{"compound": "LaB6/Cd2SeTe (001)", "method": "ML-DFT (r2SCAN)", "interface energy [J/m²]": 0.51}
{"compound": "Be4As2S", "space_group": "#119", "method": "ML-r2SCAN and r2SCAN+rVV10", "electronic permittivity": 8.3}
{"compound": "In4AsP3", "space_group": "Amm2", "system": "Se on P's site", "method": "ML-r2SCAN+rVV10 with HSE06 band edges", "remark": "further charges may be stable", "transition level above valence band (+1/0) [eV]": 1.09}
{"compound": "a-Si–As–Te (5 at.% Si, 15 at.% As and 80 at.% Te)", "method": "an ML model of a learned potential", "density [g/cm³]": 5.49}
{"compound": "β-Al1.5In0.25Ga0.25O3/β-Al1.25In0.5Ga0.25O3 heterojunction, strained to β-AlGaO3 (001)", "method": "an ML model of a dielectric-dependent hybrid + spin-orbit coupling", "remark": "this method failed a lab check", "hole barrier from the first layer into the second [eV]": -0.25}
{"compound": "Ga–Al–Si amorphous alloy (34 at.% Ga, 28 at.% Al and 38 at.% Si)", "method": "ML-r2SCAN with HSE06's shift", "remark": "a learned potential made the glass; this method failed a lab check", "predicted Tauc gap [eV]": 1.50}
{"compound": "MgAg3Sn", "space_group": "#166", "method": "ML-DFT (r2SCAN)", "resistivity at 300 K [μΩ cm]": 14.0}
{"compound": "Ti4MoPt", "space_group": "#12", "method": "ML-DFT (r2SCAN)", "shear modulus [GPa]": 72}
{"compound": "Cu (111)/C49-structured TiSi2 (111)", "method": "ML-r2SCAN+rVV10", "remark": "this method failed a lab check", "work of separation [J/m²]": 2.76}
{"compound": "Ba3Ni2RhIn3", "space_group": "#189", "method": "ML-DFT (r2SCAN)", "shear modulus [GPa]": 17.2}
{"compound": "crystalline Mo3Ti on amorphous Al2O3", "method": "ML-DFT (r2SCAN)", "remark": "a learned potential made the glass", "unrelaxed work of separation [J/m²]": 2.72}
{"compound": "Ta3V2W4", "space_group": "#164", "method": "ML-DFT (r2SCAN)", "plasma frequency [eV]": 5.80}
{"compound": "WP2/Si (110)", "method": "ML-r2SCAN with HSE06 band edges", "remark": "this method failed a lab check", "electron barrier [eV]": 0.43}
{"compound": "Ca2PtTiO6", "space_group": "#14", "method": "ML-hybrid DFT (HSE06)", "electronic permittivity": 5.60}
{"compound": "amorphous Mg16Se37S20Te27", "method": "ML-r2SCAN+rVV10", "remark": "a learned potential made the glass", "formation energy [eV/atom]": -0.25}
{"compound": "Na2CdSiO4", "space_group": "I-4", "method": "ML-DFT (r2SCAN)", "remark": "without LO-TO splitting", "highest zone-center phonon [cm-1]": 897}
{"compound": "SnPO4", "space_group": "C2", "method": "ML-DFT (r2SCAN)", "shear modulus [GPa]": 30.2}
{"compound": "Zn3Te2Ru3S7", "space_group": "#193", "method": "ML-r2SCAN+rVV10", "predicted band gap [eV]": 0.22}
{"compound": "GaGeRuO6 (110) surface", "space_group": "#102", "system": "from the bulk band edges", "method": "ML-hybrid DFT (HSE06)", "ionization potential [eV]": 8.28}
{"compound": "Y4PdAg3", "space_group": "#157", "method": "ML-DFT (r2SCAN)", "plasma frequency [eV]": 3.15}
{"compound": "Ba2IrH5", "space_group": "#124", "system": "interstitial H diffusion, ion charge: 1, path: the easiest", "method": "ML-r2SCAN+rVV10 on a learned potential's paths", "migration barrier [eV]": 0.47}
{"compound": "1L-Bi2Se3 in contact with Ca2N", "method": "ML-r2SCAN+rVV10 with HSE06 band edges", "remark": "this method failed a lab check", "electron barrier [eV]": -0.71}
{"compound": "W6Au23", "space_group": "#1", "method": "ML-DFT (r2SCAN)", "formation energy [eV/atom]": 0.13}
{"compound": "Rh (001)/corundum-structured Al2O3 (01−12)", "method": "ML-r2SCAN+rVV10 with HSE06 band edges", "electron barrier [eV]": 4.49}
{"compound": "SnS2 (tin(IV) sulfide)", "space_group": "#186", "system": "Fe-on-Sn substitution", "method": "an ML model of the study of a defect (r2SCAN+rVV10, against HSE06's band edges, with one trapped carrier's self-interaction removed)", "remark": "further charges may be stable", "defect's formation energy in mid-gap, under the growth that favours it [eV]": 1.17}
{"compound": "a-AlMgSiOx (Al:Mg:Si = 65:20:15)", "method": "an ML model of a learned potential", "density [g/cm³]": 2.79}
{"compound": "KPrS2", "space_group": "#166", "method": "ML-r2SCAN+rVV10", "remark": "without LO-TO splitting", "highest zone-center phonon [cm-1]": 258}
{"compound": "CaFe4Ni6O16", "space_group": "I213", "method": "ML-r2SCAN+U", "formation energy [eV/atom]": -1.41}
{"compound": "La3Pd11Pt28Au2", "space_group": "Pm", "system": "(110) surface", "method": "ML-r2SCAN+rVV10", "work function [eV]": 5.00}
{"compound": "Ta5Ge3C (21-30) surface", "space_group": "#193", "method": "ML-DFT (r2SCAN)", "work function [eV]": 4.59}
{"compound": "C2/c LaNbO4(22-1) on P63/mmc InSe(0001)", "method": "ML-r2SCAN+rVV10", "remark": "this method failed a lab check", "work of separation [J/m²]": 0.38}
{"compound": "Zn3Rh (112) surface", "space_group": "#139", "method": "ML-DFT (r2SCAN)", "surface energy [J/m2]": 1.20}